monoclinic GeAg2Te3(001) [Cc, no. 9] by ML-r2SCAN+rVV10 => surface energy 0.38 J/m2
La3DyGa4Ni8 [R-3m] by ML-DFT (r2SCAN) => ΔHf -0.50 eV per atom
ScMg3Ag4 [P4/mmm] by ML-DFT (r2SCAN) => ΔHf -0.22 eV per atom
monoclinic C17H17NO4Cd [C2, no. 5], V_N center by ML-DD-RSH-CAM (remark: further charges may be stable) => (+1/0) donor level above the valence band 1.55 eV
cubic Ca4BAl [Pm-3m, no. 221] by ML-DFT (r2SCAN) => estimated electronic band gap 0.00 eV
amorphous Fe69B17Ga14 by ML-DFT (r2SCAN) (remark: a learned potential made the glass) => ρ 7.44 g/cc
tetragonal MgCsBrCl2 [P4/mmm, no. 123] by ML-r2SCAN+rVV10 => electron effective mass 0.35 m_e
Sr7Ti4Nb4SnSe24 [R-3m] by ML-hybrid DFT (HSE06) => estimated electronic band gap 0.00 eV
orthorhombic InAg5Ba [Pnma, no. 62], Ag_In + In_Ag antisite pair, charge: 0 by ML-DFT (r2SCAN) => formation energy of a close antisite pair 0.17 eV
single-layer phosphorene/In(001) interface by ML-r2SCAN+rVV10 with HSE06 band edges (remark: this method failed a lab check) => Schottky barrier Φn 0.35 eV
trigonal Sn6Cu2La3Ca3 [P-31m, no. 162] by ML-DFT (r2SCAN) => shear modulus 32.2 GPa
HgCdTe2(001) [P-4m2] [zincblende (100)]/Ca2Ge(100) [Pnma], coincidence cell 2 by ML-r2SCAN+rVV10 with HSE06 band edges => valence band offset ΔEv (positive if lower in Ca2Ge) -0.84 eV
a-In0.47Sn0.24Zn0.17Ba0.12O1.475 by ML-r2SCAN+rVV10 (remark: a learned potential made the glass) => ρ 6.42 g/cc
AlAsSb (12.5% Sb)/InAsP (87.5% P) interface on InP(001) by ML-HSE06 + SOC (remark: this method failed a lab check) => valence band offset ΔEv (positive if lower in InAs0.125P0.875) 0.14 eV
MgSc2S4 [Fd-3m] by ML-DFT (r2SCAN) => average linear thermal expansion coefficient at 300 K 7.5 ppm/°C
monoclinic Ni5Mn(001) [P2/m, no. 10] by an ML model of the study of adsorption in HSE06 (starting from r2SCAN's structures) => energy of adsorption of CO from the Heyd–Scuseria–Ernzerhof (HSE06) functional -1.79 eV
orthorhombic Zn4CuTi5(013) [Pmma, no. 51] by ML-DFT (r2SCAN) => surface energy 1.86 J/m2
monoclinic NiZnP2S6 [Pm, no. 6] by ML-r2SCAN+rVV10 => electron effective mass 9.2 m_e
single-layer arsenene/W(111) interface by ML-r2SCAN+rVV10 => Wad (unrelaxed) 4.85 J/m2
tetragonal Hg2CrCu [P-421m, no. 113] by ML-r2SCAN+rVV10 (remark: without LO-TO splitting) => highest optical phonon frequency at Γ 210 cm⁻¹
BaZnCo2F8 [P-1] by ML-hybrid DFT (HSE06) => estimated electronic band gap 4.87 eV
Mg2SiO4 [Pnma], H on O's site by an ML model of the study of a defect (r2SCAN, against HSE06's band edges) (remark: further charges may be stable) => defect formation enthalpy at mid-gap EF under the growth conditions most favourable to the defect 1.53 eV
ZnMg3Ta2As6 [P-4m2], (116) surface by ML-DFT (r2SCAN) => work function φ 4.59 eV
monoclinic PaFeO4(001) [C2/m, no. 12], from the bulk band edges by ML-hybrid DFT (HSE06) => ionisation energy 7.14 eV
single-layer HfS2/Ir(110) interface by ML-r2SCAN+rVV10 => Wad (unrelaxed) 2.07 J/m2
GdSbI6 [P2] by ML-hybrid DFT (HSE06) => estimated electronic band gap 2.98 eV
rhombohedral Au7Rb3O5 [R-3, no. 148] by ML-r2SCAN+U => estimated electronic band gap 1.94 eV
tetragonal Pt2BaGe2(103) [I4/mmm, no. 139] by ML-DFT (r2SCAN) => surface energy 0.60 J/m2
trigonal Bi5Pt3Se(10-10) [P31m, no. 157] by ML-r2SCAN+rVV10 => work function φ 4.31 eV
monoclinic IrSrO3(010) [C2/c, no. 15] by ML-DFT (r2SCAN) => work function φ 4.18 eV
Pb(111) on LaInO3(010) (orthorhombic perovskite structure) by ML-r2SCAN+rVV10 with HSE06 band edges => Schottky barrier Φn 1.61 eV
ZnAs2(100) [P21/c] on a Bi(0001) [R-3m] substrate by ML-r2SCAN+rVV10 (remark: this method failed a lab check) => ideal work of separation (W_sep) 0.45 J/m2